Estimated by a model fitted to DFT

The tellurium–fluorine complex (TeO–FO) in α-quartz silicon(IV) oxide was studied in ML-predicted hybrid DFT (HSE06) (remark: shallow levels aren't counted), where its transition level above valence band (+1/-1) equals 4.98 eV.
The hydrogen–germanium complex (H_i–Ge_Si) in 4H-carborundum (P63mc) was studied in ML-hybrid DFT (HSE06) (remark: shallow levels aren't counted), where its transition level above valence band (+1/-1) equals 1.85 eV.
Within ML-hybrid DFT (HSE06), the zinc–carbon complex (ZnSi–CSi) in sinoite (disilicon dinitride oxide) (remark: shallow levels aren't counted) is found to have a transition level above valence band (+1/0) of 0.38 eV.
Within surrogate hybrid DFT (HSE06), the cobalt–arsenic complex (Co_i–As_N) in GaN (gallium mononitride) (remark: shallow levels aren't counted) is found to have a transition level above valence band (+2/+1) of 1.43 eV.
Within estimated hybrid DFT (HSE06), Ca on Zr's site next to interstitial N in monoclinic ZrO2 (P21/c) (remark: shallow levels aren't counted) is found to have a transition level above valence band (-1/-3) of 3.09 eV.
The rhenium–magnesium complex (ReSr–MgSr) in tetragonal strontium titanium trioxide (I4/mcm) was studied in ML-hybrid DFT (HSE06) (remark: shallow levels aren't counted), where its transition level above valence band (+2/+1) equals 2.72 eV.
The lithium–hydrogen complex (Li_i–H_i) in 2H-tungsten(IV) selenide was studied in estimated hybrid DFT (HSE06) (remark: shallow levels aren't counted), where its transition level above valence band (+1/0) equals 1.18 eV.
The sodium–yttrium complex (Na_i–Y_Hf) in monoclinic hafnium(IV) oxide was studied in ML-hybrid DFT (HSE06) (remark: shallow levels aren't counted), where its transition level above valence band (0/-1) equals 5.65 eV.
Ta on Ga's site next to Ti on Ga's site in β-Ga2O3 (C2/m) was studied in ML-estimated hybrid DFT (HSE06) (remark: shallow levels aren't counted), where its transition level above valence band (+1/0) equals 3.91 eV.
The rhenium–sodium complex (ReBe–NaBe) in wurtzite beryllium monoxide (P63mc) was studied in estimated hybrid DFT (HSE06) (remark: shallow levels aren't counted), where its transition level above valence band (+1/0) equals 4.36 eV.
The strontium–fluorine complex (SrC–FC) in cubic diamond (carbon) was studied in estimated hybrid DFT (HSE06) (remark: shallow levels aren't counted), where its transition level above valence band (-1/-2) equals 4.5 eV.
Within estimated hybrid DFT (HSE06), the nitrogen–nickel complex (N_i–Ni_Ca) in fluorite calcium difluoride (remark: shallow levels aren't counted) is found to have a transition level above valence band (+3/+2) of 1.15 eV.
The indium–gallium complex (InB–GaN) in cubic boron nitride was studied in ML-hybrid DFT (HSE06) (remark: shallow levels aren't counted), where its transition level above valence band (-1/-2) equals 4.41 eV.
The phosphorus–lithium complex (PS–LiMo) in 2H-moly disulfide (P63/mmc) was studied in ML-estimated hybrid DFT (HSE06) (remark: shallow levels aren't counted), where its transition level above valence band (0/-1) equals 0.38 eV.
Within estimated hybrid DFT (HSE06), the silicon–bromine complex (SiO–BrO) in ordered Hf0.5Zr0.5O2 (Pc) (alloy with ordered site occupancy) (remark: shallow levels aren't counted) is found to have a transition level above valence band (+1/-1) of 3.34 eV.
Within surrogate hybrid DFT (HSE06), Al on Sc's site next to La on Sc's site in cubic Sc2O3 (Ia-3) (remark: shallow levels aren't counted) is found to have a transition level above valence band (0/-1) of 5.64 eV.
The niobium–gallium complex (NbSn–GaSn) in alpha-tin(II) oxide was studied in ML-predicted hybrid DFT (HSE06) (remark: shallow levels aren't counted), where its transition level above valence band (+1/0) equals 0.01 eV.
Within ML-hybrid DFT (HSE06), the vacancy–silver complex (VSi–AgHf) in HfSiO4 (hafnium(IV) silicate) (I41/amd) (remark: shallow levels aren't counted) is found to have a transition level above valence band (-4/-7) of 3.72 eV.
Within ML-predicted hybrid DFT (HSE06), Al on Ge's site next to interstitial F in zinc-blende SiGe (F-43m) (an ordered alloy) (remark: shallow levels aren't counted) is found to have a transition level above valence band (0/-2) of 0.92 eV.
Within surrogate hybrid DFT (HSE06), Ca on Al's site next to Zr on Al's site in rhombohedral LaAlO3 (R-3c) (remark: shallow levels aren't counted) is found to have a transition level above valence band (+2/+1) of 0.37 eV.
Within estimated hybrid DFT (HSE06), F on O's site next to Fe on Ge's site in rutile GeO2 (P42/mnm) (remark: shallow levels aren't counted) is found to have a transition level above valence band (+2/+1) of 0.28 eV.
W on Al's site next to interstitial C in alpha-Al2O3 (R-3c) was studied in surrogate hybrid DFT (HSE06) (remark: shallow levels aren't counted), where its transition level above valence band (+4/+3) equals 1.4 eV.
The phosphorus–lanthanum complex (PO–LaTi) in anatase (titanium(IV) oxide) was studied in ML-hybrid DFT (HSE06) (remark: shallow levels aren't counted), where its transition level above valence band (0/-2) equals 2.86 eV.
Within ML-hybrid DFT (HSE06), Al on Cd's site next to a vacancy of Te in zinc-blende CdTe (F-43m) (remark: shallow levels aren't counted) is found to have a transition level above valence band (+3/+1) of 0.79 eV.